Estimates, from a fitted model

# ML-estimated Young modulus [GPa]; ML-estimated highest phonon frequency [cm⁻¹]; ML-estimated mean atomic volume [Å³]; ML-estimated Debye temperature θ_D [kelvins]
Ta4BC3: 490, 770, 11.10, 550
Sm6Zn2Ge6O23: 130, 840, 13.61, 400
Ba0.42Sn7Sb5Pd4 (space group Im-3): 90, 180, 24.1, 220
Ti1.99Mn1.01 intermetallic: 140, 290, 15.11, 430
Er2Yb2Lu2Ge6O21: 170, 910, 13.03, 420
Mo0.62Nb0.38 intermetallic (space group Im-3m): 250, 280, 16.34, 390
Ti3AgC2 (titanium silver carbide): 210, 670, 12.87, 520
Sc2.98Zn0.02As2 (scandium zinc arsenide): 130, 300, 20.2, 370
Ni0.41Cu0.59 intermetallic: 170, 290, 11.36, 390
Fe2MnSi0.59Ga0.41: 280, 360, 11.42, 490
HfZrTaTiC5F: 370, 830, 11.34, 590
Cu2Y0.1Ge0.9Se3: 57, 280, 21.9, 240
Rb2Zn29 intermetallic: 100, 230, 17.08, 320
Mn2AlN (manganese aluminum nitride): 220, 580, 11.26, 560
V0.33Ni0.67Ir intermetallic: 350, 250, 12.89, 390
Ti0.38Ta0.53Nb0.0072V0.0828C: 510, 730, 10.71, 670